melt-quenched amorphous Y2O3–In2O3–B2O3 (41 mol% Y2O3, 37 mol% In2O3, 22 mol% B2O3)
functional: ML-r²SCAN with HSE06's shift
remark: a learned potential made the glass; this method failed a lab check
estimated Tauc band gap: 3.78 eV

melt-quenched amorphous Y2O3–HfO2–Nb2O5 (34 mol% Y2O3, 58.2 mol% HfO2, 7.8 mol% Nb2O5)
functional: ML-r²SCAN with HSE06's shift
remark: a learned potential made the glass; this method failed a lab check
estimated Tauc band gap: 4.61 eV